{"formula": "Ag9Al2Sr3", "sg": "Immm", "xc": "ML-r²SCAN", "formation energy [eV per atom]": -0.2}
{"formula": "CuTa2O6", "sg": "Pbcn", "xc": "ML-r2SCAN+U", "hole effective mass [m_e]": 8}
{"formula": "BaO4Pd2Zn", "sg": "P2/m", "xc": "ML-r2SCAN+U and HSE06", "high-frequency dielectric constant": 5.3}
{"formula": "amorphous Fe57Au32Cr7P4", "xc": "ML-r²SCAN", "remark": "a learned potential made the glass", "mass per unit volume [g/cm3]": 11.2}